{"compound": "La24Ga6MoPd10", "space_group": "C2/m", "method": "ML-r2SCAN", "−ε1/ε2 at 633 nm": 0.24}
{"compound": "Zr3Hf2Pd", "space_group": "P4/mmm", "method": "ML-r2SCAN", "−ε1/ε2 at 633 nm": 0.44}
{"compound": "Nb4C2NiS", "space_group": "P-6m2", "method": "ML-r2SCAN", "−ε1/ε2 at 633 nm": 0.08}
{"compound": "TiMnRuGe", "space_group": "I-4m2", "method": "ML-r2SCAN", "−ε1/ε2 at 633 nm": 0.00}
{"compound": "Ni3Pt2Si2", "space_group": "C2/m", "method": "ML-r2SCAN", "−ε1/ε2 at 633 nm": 0.21}
{"compound": "Mo2NiIr", "space_group": "Fddd", "method": "ML-r2SCAN", "−ε1/ε2 at 633 nm": 0.05}
{"compound": "TiRuSi4", "space_group": "F222", "method": "ML-r2SCAN", "−ε1/ε2 at 633 nm": 0.01}
{"compound": "Mg4MoNi5", "space_group": "P4/mmm", "method": "ML-r2SCAN", "−ε1/ε2 at 633 nm": 0.47}
{"compound": "Al3Zn4GaAu", "space_group": "R3m", "method": "ML-r2SCAN", "−ε1/ε2 at 633 nm": 0.87}
{"compound": "CaPd5Al7", "space_group": "Imm2", "method": "ML-r2SCAN", "−ε1/ε2 at 633 nm": 0.69}
{"compound": "SrAg2InGe", "space_group": "Pmn21", "method": "ML-r2SCAN", "−ε1/ε2 at 633 nm": 0.08}
{"compound": "NbV2W3Mo6", "space_group": "Cmmm", "method": "ML-r2SCAN", "−ε1/ε2 at 633 nm": 0.07}